Rough figures, taken from calculations and perturbed at random.

Approximate r2SCAN with HSE06 band edges puts the p-type barrier height for CoGa3/AlAs(001) (remark: this method failed its lab check) at about 1.33 eV.
For reference, the approximate r2SCAN+rVV10 with HSE06 band edges p-type barrier height for I4/mmm MoSi2(001) on Pmc21 InGaN2(010) [wurtzite (10-10)] (remark: this method failed a lab check: a barrier's change between two metals on one substrate) is 1.8 eV.
Result for the TiSi2(010) [Fddd]/monoclinic Bi2O3(10-1) interface (remark: this method failed a lab check: a barrier's change between two metals on one substrate), approximate r2SCAN+rVV10 with HSE06 band edges level, p-type barrier height: 2.22 eV.
Evaluating the p-type barrier height for the hexagonal AlTi4N3(0001)/rhombohedral NaRhO2(0001) interface (remark: this method failed a lab check: a barrier's change between two metals on one substrate) with approximate r2SCAN+rVV10 with HSE06 band edges gives 1.29 eV.
